Approximate values from a learned model for possibly hypothetical materials:

ML-r2SCAN+rVV10 with HSE06 band edges run on thorium monoselenide (100) on arsenic triselenide (010) (remark: this method failed a lab check) finished: ΦBn = 0.98 eV
ML-r2SCAN run on Ba2GdSbO6 (Fm-3m), (110) surface, from the bulk band edges finished: valence band maximum below the vacuum level = 5.99 eV
ML-r2SCAN run on Li4W5O17 (P-1) finished: lattice contribution to the thermal conductivity at room temperature (directional average, single isotope per element, r2SCAN + BTE) = 2.44 W m-1 K-1
ML-r2SCAN run on amorphous In2O3-Al2O3-SnO2 (molar ratio 66.1:17.4:16.5) (remark: a learned potential made the glass) finished: static dielectric constant ε0 = 14.8
an ML model of a dielectric-dependent hybrid+SOC run on potassium tantalate–LaxY1−xGaO3 (x = 0.5) heterointerface grown on Ba0.5Pb0.5Hf0.75Sn0.25O3(001) (remark: this method failed a lab check) finished: conduction band offset of La0.5Y0.5GaO3 with respect to KTaO3 = 1.49 eV
ML-HSE06 run on La2NCl3 (Ibam), (110) surface, from the bulk band edges finished: valence band maximum below the vacuum level = 6.64 eV
ML-r2SCAN+rVV10 run on amorphous HfO2-Nb2O5 (molar ratio 78:22) (remark: a learned potential made the glass) finished: formation energy E_f = -3.40 eV atom⁻¹
ML-r2SCAN run on CaBi4Te7 (0001) (P-3m1, No. 164), from the bulk band edges finished: valence band maximum below the vacuum level = 5.31 eV